Surrogate-model predictions

tetragonal In(001) deposited on cubic Si(100)
functional: estimated r2SCAN+rVV10
remark: this method failed a lab check: work of separation
work of interfacial separation: 1.5 J m-2

I4/mmm NbGa3(001) on Cmcm ZrSi2(010)
functional: estimated r2SCAN+rVV10
work of interfacial separation: 4.23 J m-2

rhombohedral Bi(0001) deposited on rhombohedral B6P(0001)
functional: estimated r2SCAN+rVV10
remark: this method failed a lab check: work of separation
work of interfacial separation: 1.51 J m-2

Cmcm TaB(111) on Fm-3m NaI(100)
functional: estimated r2SCAN+rVV10
remark: this method failed a lab check: work of separation
work of interfacial separation: 0.67 J m-2

hexagonal Tc(10-10) deposited on orthorhombic Bi2GeO5(100)
functional: estimated r2SCAN+rVV10
remark: this method failed a lab check: work of separation
work of interfacial separation: 2.47 J m-2

Pbam Ru5Si3(100) on P-3m1 AgScSe2(10-10)
functional: estimated r2SCAN+rVV10
remark: this method failed a lab check: work of separation
work of interfacial separation: 2.35 J m-2

P63/mmc Er(0001) on P6/mmm LaCu2(10-11)
functional: estimated r2SCAN+rVV10
work of interfacial separation: 2.29 J m-2

P63/mmc Ti3Al(20-21) on R-3m CuRhO2(11-20)
functional: estimated r2SCAN+rVV10
remark: this method failed a lab check: work of separation
work of interfacial separation: 5.73 J m-2

tetragonal Sn(100) deposited on hexagonal YCuO2(11-20)
functional: estimated r2SCAN+rVV10
remark: this method failed a lab check: work of separation
work of interfacial separation: 0.79 J m-2

hexagonal Nb4AlC3(0001) deposited on tetragonal CuGaS2(101)
functional: estimated r2SCAN+rVV10
remark: this method failed a lab check: work of separation
work of interfacial separation: 2.56 J m-2

Cd(0001) bonded to BaO-terminated BaTiO3(001)
functional: estimated r2SCAN+rVV10
remark: this method failed a lab check: a work of adhesion's change between two substrates
work of separation (WoS): 0.49 J m-2

cubic LaPb3(110) deposited on orthorhombic ScAlO3(100)
functional: estimated r2SCAN+rVV10
remark: this method failed a lab check: work of separation
work of interfacial separation: 1.53 J m-2